A fitted model's guesses for possibly hypothetical materials (not simulated directly)

ML-r2SCAN+rVV10 predicts that a-(TiO2)0.621(Ta2O5)0.221(Nb2O5)0.159 (remark: a learned potential made the glass) has an E-modulus of 96 GPa.
ML-r²SCAN gives the tetragonal RhCuZn3 (101) surface (I4mm) a surface formation energy of 1.5 J m-2.
ML-RPBE predicts that the monoclinic ScHf6TaGe16 (130) surface (C2) has a RPBE Ead(OH) of -1.4 eV.
ML-r²SCAN gives the (100) surface of tetragonal Nd2Si2O7 (neodymium disilicate) (P4_12_12) a surface formation energy of 1.2 J m-2.